Compound; Space group; Method; Static dielectric constant κ
barium titanium gallium oxide Ba2Ti3Ga2O11; C2/c; ML-r2SCAN; 13.7
CsMnBr3·2H2O; Pcca; ML-r²SCAN+U and HSE06; 7.3
Na2MnCaBr6; R3; ML-r²SCAN+rVV10; 6.8
sodium zinc cadmium phosphide Na7Zn3CdP4; Pbcn; ML-r²SCAN+rVV10; 15.1
AlBO3; Cm; ML-r²SCANh; 6.55
NiMnV2O7; C2; ML-r²SCAN+U; 14.2
Mg3GeSe2F18; C2/m; ML-r²SCAN and HSE06; 6.25
BiAsSe3; R3c; ML-r2SCAN; 50.5